These calculated values have been blurred a little, so none is exact

At the approximate HSE06 level, La at a site normally held by Hf as a nearest neighbour of a single Lu atom replacing Hf in monoclinic HfO2 (P21/c) (remark: the host may rearrange around La_Hf–Lu_Hf(0)) shows a reaction energy gain for La_Hf(0) + Lu_Hf(0) → La_Hf–Lu_Hf(0) of 1.31 eV.